At the ML-DFT (r2SCAN) level, PtIr5 in P4/mmm shows a states at the Fermi level of 1.02 per eV per atom.
According to ML-r2SCAN+rVV10, monoclinic B2 Bi1 Ga1 in No. 11 has a states at the Fermi level of 0.207 per eV per atom.
At the ML-DFT (r2SCAN) level, monoclinic intermetallic Y4Ni2Zn5 in No. 10 shows a states at the Fermi level of 0.693 per eV per atom.
At the ML-DFT (r2SCAN) level, tetragonal intermetallic La2Mg2Al9Fe in No. 83 shows a states at the Fermi level of 0.349 per eV per atom.
According to ML-DFT (r2SCAN), monoclinic Ga1 Mo1 Nb1 S1 Sc4 in No. 7 has a states at the Fermi level of 0.643 per eV per atom.
At the ML-DFT (r2SCAN) level, tetragonal zirconium phosphide (Zr5P4) in No. 87 shows a states at the Fermi level of 0.648 per eV per atom.
According to ML-DFT (r2SCAN), Ga6PtAg5 in Cmmm has a states at the Fermi level of 0.310 per eV per atom.
At the ML-r2SCAN+rVV10 level, trigonal intermetallic Co2RhSc6 in No. 162 shows a states at the Fermi level of 0.79 per eV per atom.
At the ML-DFT (r2SCAN) level, tetragonal In3 P1 Sb1 in No. 78 shows a states at the Fermi level of 0.281 per eV per atom.
At the ML-r2SCAN+rVV10 level, monoclinic Cl3 Mn2 Se1 in No. 12 shows a states at the Fermi level of 0.360 per eV per atom.
According to ML-DFT (r2SCAN), orthorhombic intermetallic CaTiZn4 in No. 47 has a states at the Fermi level of 0.475 per eV per atom.
At the ML-DFT (r2SCAN) level, Ti6LaIn in R-3m shows a states at the Fermi level of 0.82 per eV per atom.
At the ML-DFT (r2SCAN) level, trigonal yttrium iron aluminum silicide (YFeAlSi2) in No. 156 shows a states at the Fermi level of 0.319 per eV per atom.
At the ML-r2SCAN+rVV10 level, tetragonal nickel gallium tin telluride (NiGa2SnTe) in No. 123 shows a states at the Fermi level of 0.217 per eV per atom.
At the ML-DFT (r2SCAN) level, orthorhombic intermetallic ZrAu4In in No. 65 shows a states at the Fermi level of 0.239 per eV per atom.
At the ML-DFT (r2SCAN) level, tetragonal intermetallic PtAu6Zn in No. 139 shows a states at the Fermi level of 0.291 per eV per atom.
At the ML-DFT (r2SCAN) level, tetragonal calcium yttrium rhodium silicide (CaY2Rh4Si3) in No. 107 shows a states at the Fermi level of 0.446 per eV per atom.
According to ML-DFT (r2SCAN), cubic intermetallic Ti2MnGa in No. 225 has a states at the Fermi level of 0.353 per eV per atom.
At the ML-DFT (r2SCAN) level, hexagonal barium palladium selenide (BaPdSe) in No. 194 shows a states at the Fermi level of 0.0275 per eV per atom.
At the ML-DFT (r2SCAN) level, SmZrPt6 in P4/mmm shows a states at the Fermi level of 0.360 per eV per atom.
According to ML-r2SCAN+rVV10, monoclinic titanium indium telluride (TiIn2Te6) in No. 12 has a states at the Fermi level of 0.315 per eV per atom.
According to ML-DFT (r2SCAN), orthorhombic cesium nickel plutonium telluride (CsNiPu2Te4) in No. 63 has a states at the Fermi level of 0.508 per eV per atom.
At the ML-r2SCAN+rVV10 level, tetragonal Bi2 Cu2 O4 Pt1 Se2 in No. 139 shows a states at the Fermi level of 0.236 per eV per atom.
According to ML-DFT (r2SCAN), tetragonal Ag4 Sc3 Sn1 Sr4 Zn6 in No. 99 has a states at the Fermi level of 0.568 per eV per atom.
At the ML-DFT (r2SCAN) level, monoclinic yttrium gallium silicide (Y2GaSi) in No. 11 shows a states at the Fermi level of 0.506 per eV per atom.
At the ML-r2SCAN+rVV10 level, tetragonal strontium rhenium nitride (Sr2ReN) in No. 123 shows a states at the Fermi level of 0.605 per eV per atom.
According to ML-DFT (r2SCAN), orthorhombic intermetallic YRu2Ir in No. 63 has a states at the Fermi level of 0.84 per eV per atom.
At the ML-DFT (r2SCAN) level, Mg8Ir2Al in Imm2 shows a states at the Fermi level of 0.339 per eV per atom.
According to ML-DFT (r2SCAN), monoclinic Ca1 Cu1 Ga2 In1 Ni3 in No. 11 has a states at the Fermi level of 0.500 per eV per atom.
According to ML-DFT (r2SCAN), monoclinic intermetallic Ti2Pd8Au in No. 12 has a states at the Fermi level of 0.577 per eV per atom.
According to ML-DFT (r2SCAN), DyMnB4 in Pbam has a states at the Fermi level of 0.225 per eV per atom.
At the ML-DFT (r2SCAN) level, In3Ga15Pd2Rh4 in I4mm shows a states at the Fermi level of 0.350 per eV per atom.